Surrogate-model predictions

compound  theory  remark  result
I4/mcm TlSe(211) on I4/m Ba2CaWO6(001)  ML-r2SCAN+rVV10  -  ideal work of separation (W$_{sep}$) 0.6 J/m²
hexagonal Hf$_2$S (0001) grown on cubic Ir$_3$Ge$_7$ (110)  ML-r2SCAN+rVV10  -  ideal work of separation (W$_{sep}$) 3.7 J/m²
Ag(001) on C-ended WC(0001) (tungsten carbide structure)  ML-r2SCAN+rVV10  this method has passed no lab check, and failed one on pairs that react  separation work 2.6 J/m²
tetragonal Pd$_4$Se (110) grown on hexagonal InN (10$\bar{1}$0)  ML-r2SCAN+rVV10  this method failed a lab check: work of separation  ideal work of separation (W$_{sep}$) 2.5 J/m²
Fd-3m TiW(110) [bcc (110)] on P42/nmc HgI2(001)  ML-r2SCAN+rVV10  this method failed a lab check: work of separation  ideal work of separation (W$_{sep}$) 1.9 J/m²
bcc W (111) grown on tetragonal SrWO$_4$ (001)  ML-r2SCAN+rVV10  this method failed a lab check: work of separation  ideal work of separation (W$_{sep}$) 1.8 J/m²
cubic TaC (100) grown on skutterudite IrAs$_3$ (100)  ML-r2SCAN+rVV10  this method failed a lab check: work of separation  ideal work of separation (W$_{sep}$) 1.1 J/m²
trigonal BaZnO$_2$ (01$\bar{1}$2) grown on rock-salt MgO (100)  ML-r2SCAN+rVV10  -  ideal work of separation (W$_{sep}$) 0.9 J/m²
tetragonal AlGaAs$_2$ (100) [zincblende (110)] grown on perovskite CaSnO$_3$ (001)  ML-r2SCAN+rVV10  -  ideal work of separation (W$_{sep}$) 2 J/m²
L10 NbIr (100) grown on monoclinic YNbO$_4$ (010)  ML-r2SCAN+rVV10  this method failed a lab check: work of separation  ideal work of separation (W$_{sep}$) 1.7 J/m²
Pb(111) on Ni2B(101) (CuAl2 structure)  ML-r2SCAN+rVV10  this method has passed no lab check, and failed one on pairs that react  separation work 2.4 J/m²
tetragonal TaO$_2$ (101) grown on tetragonal ZnF$_2$ (110)  ML-r2SCAN+rVV10  this method failed a lab check: work of separation  ideal work of separation (W$_{sep}$) 1.6 J/m²
cubic LaNi$_2$ (110) grown on tetragonal InGaSb$_2$ (112) [zincblende (110)]  ML-r2SCAN+rVV10  this method failed a lab check: work of separation  ideal work of separation (W$_{sep}$) 2.3 J/m²
cubic NaCl (110) grown on monoclinic Bi$_2$In$_4$S$_9$ (001)  ML-r2SCAN+rVV10  -  ideal work of separation (W$_{sep}$) 0.6 J/m²
orthorhombic Nb$_3$B$_4$ (001) grown on trirutile ZnSb$_2$O$_6$ (100)  ML-r2SCAN+rVV10  this method failed a lab check: work of separation  ideal work of separation (W$_{sep}$) 3.8 J/m²
Pm-3m TiTc(110) on P63/mmc K3Bi(10-10)  ML-r2SCAN+rVV10  this method failed a lab check: work of separation  ideal work of separation (W$_{sep}$) 0.8 J/m²